crystal	functional	remark	conduction band offset ΔEc (positive if lower in the first layer) [eV]
InₓGa₁₋ₓP (x = 0.4375)–InₓAl₁₋ₓP (x = 0.5) heterointerface, strained to GaAs (001)	ML-HSE06 with spin–orbit coupling	this method failed a lab check	-0.05
MgS₁₋ₓTeₓ (x = 0.25)–GaAs₁₋ₓPₓ (x = 0.0625) heterointerface, strained to Si₀.₈₇₅Ge₀.₁₂₅ (001)	ML-HSE06 with spin–orbit coupling	this method failed a lab check	-0.20
Zn₀.₅₆₂₅Cd₀.₄₃₇₅S₀.₄₃₇₅Se₀.₅₆₂₅–Al₀.₃₁₂₅Ga₀.₆₈₇₅As₀.₉₃₇₅Sb₀.₀₆₂₅ heterointerface, strained to GaAs (110)	ML-HSE06 with spin–orbit coupling	this method failed a lab check	0.54
Hg₀.₃₇₅Cd₀.₅Mg₀.₁₂₅S₀.₁₈₇₅Se₀.₂₅Te₀.₅₆₂₅–InP heterointerface, strained to InP (001)	ML-HSE06 with spin–orbit coupling	this method failed a lab check	0.29
AlAs0.75Sb0.25/In0.625Al0.3125Ga0.0625As on AlP0.5Sb0.5(001)	ML-HSE06 with spin–orbit coupling	this method failed a lab check	-0.43
In0.3125Ga0.6875As/Al0.25Ga0.75As0.5Sb0.5 on AlP0.8125Sb0.1875(001)	ML-HSE06 with spin–orbit coupling	this method failed a lab check	0.51
In₀.₀₆₂₅Al₀.₁₈₇₅Ga₀.₇₅Sb–InP heterointerface, strained to In₀.₇₅Al₀.₂₅As (001)	ML-HSE06 with spin–orbit coupling	this method failed a lab check	-0.63
GaAs0.8125P0.1875/Ge0.96875Sn0.03125 on GaAs(001)	ML-HSE06 with spin–orbit coupling	this method failed a lab check	-0.15
In₀.₁₈₇₅Ga₀.₈₁₂₅P₀.₈₁₂₅Sb₀.₁₈₇₅–In₀.₅₆₂₅Al₀.₂₅Ga₀.₁₈₇₅As₀.₀₆₂₅P₀.₉₃₇₅ heterointerface, strained to GaP (110)	ML-HSE06 with spin–orbit coupling	this method failed a lab check	-0.04
Cd₀.₅Mg₀.₅S₀.₅Se₀.₅–In₀.₆₂₅Al₀.₃₇₅As₀.₄₃₇₅P₀.₅₆₂₅ heterointerface, strained to InP (110)	ML-HSE06 with spin–orbit coupling	this method failed a lab check	0.10
In0.25Ga0.75As0.3125Sb0.6875/Hg0.125Zn0.875Se on GaP(001)	ML-HSE06 with spin–orbit coupling	this method failed a lab check	0.18
Al0.125Ga0.875As/MgS0.625Se0.125Te0.25 on GaAs(110)	ML-HSE06 with spin–orbit coupling	this method failed a lab check	0.33
GaSb/GaAs0.375Sb0.625 on InAs(001)	ML-HSE06 with spin–orbit coupling	this method failed a lab check	-0.38
Al0.125Ga0.875As0.375P0.625/In0.3125Ga0.6875P on AlAs0.8125P0.1875(001)	ML-HSE06 with spin–orbit coupling	this method failed a lab check	0.06
GaAs₁₋ₓSbₓ (x = 0.875)–InₓAl₁₋ₓAs (x = 0.75) heterointerface, strained to InAs₀.₆₈₇₅P₀.₃₁₂₅ (001)	ML-HSE06 with spin–orbit coupling	this method failed a lab check	-0.48
In0.5625Ga0.4375As/Al0.875Ga0.125Sb on InP(001)	ML-HSE06 with spin–orbit coupling	this method failed a lab check	0.88
GaAs₁₋ₓSbₓ (x = 0.5)–Hg₀.₁₈₇₅Zn₀.₁₂₅Cd₀.₂₅Mg₀.₄₃₇₅S₀.₇₅Se₀.₂₅ heterointerface, strained to Al₀.₂₅Ga₀.₇₅P (001)	ML-HSE06 with spin–orbit coupling	this method failed a lab check	-0.32
Cd0.0625Mg0.9375Se0.9375Te0.0625/In0.4375Ga0.5625P on InP(001)	ML-HSE06 with spin–orbit coupling	this method failed a lab check	-0.46
AlₓGa₁₋ₓAs (x = 0.75)–Al₀.₆₂₅Ga₀.₃₇₅As₀.₈₇₅Sb₀.₁₂₅ heterointerface, strained to GaAs (110)	ML-HSE06 with spin–orbit coupling	this method failed a lab check	-0.02
In₀.₁₂₅Al₀.₆₈₇₅Ga₀.₁₈₇₅P–Al₀.₈₇₅Ga₀.₁₂₅As₀.₇₅P₀.₂₅ heterointerface, strained to Al₀.₄₃₇₅Ga₀.₅₆₂₅P (001)	ML-HSE06 with spin–orbit coupling	this method failed a lab check	-0.03
Ge₁₋ₓSnₓ (x = 0.125)–Si₁₋ₓGeₓ (x = 0.25) heterointerface, strained to Si (001)	ML-HSE06 with spin–orbit coupling	this method failed a lab check	-0.17
GaAs₁₋ₓPₓ (x = 0.625)–Hg₀.₃₁₂₅Mg₀.₆₈₇₅S₀.₈₇₅Te₀.₁₂₅ heterointerface, strained to Zn₀.₁₂₅Cd₀.₈₇₅S (001)	ML-HSE06 with spin–orbit coupling	this method failed a lab check	-0.39
Si0.9375Ge0.0625/ZnS0.625Te0.375 on GaAs(110)	ML-HSE06 with spin–orbit coupling	this method failed a lab check	0.43
Al₀.₈₇₅Ga₀.₁₂₅As₀.₉₃₇₅P₀.₀₆₂₅–In₀.₂₅Al₀.₇₅As₀.₉₃₇₅P₀.₀₆₂₅ heterointerface, strained to GaAs (001)	ML-HSE06 with spin–orbit coupling	this method failed a lab check	0.01